Surrogate-model predictions

crystal, symmetry, case, theory, remark, result
BN, F-43m, "substitutional barium on the boron sublattice paired with an extra, interstitial beryllium atom", ML-estimated HSE06, shallow levels aren't counted, +2/+1 thermodynamic level below the CBM 5.27 eV
zinc-blende BAs, -, nearest-neighbour pair of Cl at a site normally held by As and the C_As substitutional defect, ML-predicted HSE06, shallow levels aren't counted, transition level above valence band (0/-1) 1.63 eV
bixbyite Y2O3, -, Mg_Y-Zn_Y complex, surrogate HSE06, -, binding energy (positive if they attract) (Mg_Y(-1) + Zn_Y(-3) → Mg_Y–Zn_Y(-4)) -0.49 eV
wurtzite AlN, P63mc, one Hf atom in place of a host Al atom and W substituting for Al side by side, ML-estimated HSE06, -, binding energy (positive if they attract) (Hf_Al(+1) + W_Al(-1) → Hf_Al–W_Al(0)) 1.25 eV
β-Si3N4, -, P on Si's site next to Zr on Si's site, ML-HSE06, shallow levels aren't counted, transition level for +1/-1 relative to the VBM 3.65 eV
4H-SiC, -, substitutional Se on the C sublattice next to a missing C atom, ML-HSE06, shallow levels aren't counted, 0/-1 charge-state transition energy above the VBM 3.03 eV
bulk 2H-WS2, -, Si_S-Li_i pair, surrogate HSE06, shallow levels aren't counted, transition level above valence band (+1/0) 0.27 eV
zinc-blende InP, -, B_In-Ga_P pair, ML-HSE06, shallow levels aren't counted, ε(+4/+2) measured down from the conduction band edge 1.26 eV
tetragonal GeO2, -, Zn on Ge's site next to a vacancy of Ge, ML-HSE06, -, binding energy at E_F = mid-gap 0.35 eV
monoclinic HfO2, -, sulfur substituting for oxygen next to interstitial cobalt, estimated HSE06, shallow levels aren't counted, transition level above valence band (+2/+1) 2.74 eV
wurtzite GaN, -, P on N's site next to interstitial Fe, ML-HSE06, shallow levels aren't counted, transition level above valence band (+3/+2) 0.25 eV
2H-MoS2, P63/mmc, La on the Mo sublattice and the As-on-S substitution side by side, estimated HSE06, -, pair binding energy for a Fermi level at the conduction band's bottom -0.62 eV
tetragonal SrTiO3, I4/mcm, Be_Ti-Te_O pair, surrogate HSE06, shallow levels aren't counted, transition level above valence band (0/-2) 1.78 eV
zinc-blende AlAs, -, B on Al's site next to interstitial Be, surrogate HSE06, -, energy released by the reaction B_Al(0) + Be_i(+2) → B_Al–Be_i(+2) 0.24 eV
theta-Al2O3, -, Hf_Al-Sn_Al pair, surrogate HSE06, shallow levels aren't counted, +2/0 ionization level above the VBM 4.31 eV
bixbyite In2O3, -, Se_O substitutional defect with Cl occupying one O site as its nearest neighbour, estimated HSE06, -, binding energy with pair and constituents neutral 0.09 eV
"zircon, ZrSiO4", -, H_i defect immediately neighbouring the Be_i defect, ML-HSE06, -, binding energy with the Fermi level at the valence band's top -0.56 eV
rhombohedral LaAlO3, R-3c, nearest-neighbor pair of scandium at an aluminum site and a rhenium atom occupying a lanthanum site, ML-HSE06, shallow levels aren't counted, transition level for -2/-3 relative to the VBM 5.32 eV
rhombohedral YOF, -, Nb_Y–V_Y complex in the -1 charge state, surrogate HSE06, -, migration enthalpy 3.45 eV
hexagonal La2O3, P-3m1, complex of a Ge atom occupying a La site and Mn substituting for La, ML-HSE06, shallow levels aren't counted, transition level above valence band (+1/0) 2.45 eV
beta-Ga2O3, C2/m, nearest-neighbor pair of interstitial H and a Sr_Ga substitution, ML-HSE06, -, binding energy of the 0 complex 0.74 eV
"hafnon, HfSiO4", -, nearest-neighbour configuration of one Mg atom in place of a host Hf atom and substitutional Y on the Si site, estimated HSE06, shallow levels aren't counted, ε(+1/0) measured down from the conduction band edge 6.6 eV
"crystalline InGaZnO4, with Ga and Zn ordered in rows", -, La on Zn's site next to interstitial K, estimated HSE06, -, complex binding energy with E_F at mid-gap -0.24 eV
"Hf0.5Zr0.5O2 in hafnia's polar orthorhombic form, with Hf and Zr in alternate (001) planes", -, single Ti atom replacing Hf adjacent to a single N interstitial, ML-HSE06, -, binding energy of the pair in charge state -1 0.36 eV
Au, -, "vacancy-assisted Cu on Au sites (with V_Au), fcc", ML-predicted r2SCAN, -, hopping barrier for long-range diffusion 0.66 eV
c-Si, -, sodium atom at an interstitial site paired with a silicon interstitial, ML-predicted HSE06, -, binding energy of the neutral pair 1.06 eV
C, Fd-3m, S at a site normally held by C as a nearest neighbour of interstitial Co, surrogate HSE06, shallow levels aren't counted, distance of the +2/+1 level below the conduction band 3.78 eV
gallium arsenide (GaAs), -, interstitial vanadium adjacent to Mg at the Ga position, ML-predicted HSE06, -, pairing energy (isolated defects minus complex) for (Mg_Ga–vanadium_i)^{×} from Mg_Ga′ + vanadium_i^{•} 0.54 eV
monoclinic ZrO2, -, nearest-neighbor pair of a copper atom at an interstitial site and substitutional calcium on the zirconium sublattice, surrogate HSE06, -, neutral complex dissociation energy 5.79 eV
rock-salt MgO, -, phosphorus replacing a magnesium atom beside sodium on the magnesium site, ML-HSE06, -, association energy for Na_Mg(-1) + P_Mg(-1) → Na_Mg–P_Mg(-2) -0.12 eV
wurtzite ZnO, -, complex of tellurium on the oxygen site and a V_O vacancy, ML-estimated HSE06, -, binding energy (positive if they attract) (Te_O(0) + v_O(+2) → Te_O–v_O(+2)) 0.58 eV
CuAu-I ordered InGaAs2, P-4m2, "Ca atom occupying an In site next to S replacing an As atom, an ordered alloy", ML-HSE06, -, binding energy (positive if they attract) (Fermi level at the conduction band's bottom) 0.67 eV